According to ML-r²SCAN+rVV10, bilayer Sb2GaS2 (remark: this method failed a lab check) has a work of separation of 0.300 J/m².
According to ML-r²SCAN+rVV10, double-layer Ta3SCl7 (remark: this method failed a lab check) has a work of separation of 0.244 J/m².